Estimated by a model fitted to DFT

At the ML-estimated r2SCAN+rVV10 level, AuSn(0001) on Fe$_{3}$C(010) shows an ideal work of separation of 3.18 J m-2.
At the ML-estimated r2SCAN+rVV10 level, Pd$_{3}$S(110) on Ni$_{2}$In$_{3}$(01-11) shows an ideal work of separation of 2.83 J m-2.
At the ML-estimated r2SCAN+rVV10 level, In(001) on PdSb$_{2}$(100) shows an ideal work of separation of 1.18 J m-2.
At the ML-estimated r2SCAN+rVV10 level, a V2O5 (001) (P2_1/m)/RbLaS2 (0001) (R-3m) stack shows an ideal work of separation of 0.49 J m-2.